Compound; Space group; Functional; ρ·λ [×10⁻¹⁶ Ω m²]
YPtAg; P-1; ML-r2SCAN meta-GGA; 19
ScMnSi; P4/nmm, No. 129; ML-r2SCAN meta-GGA; 29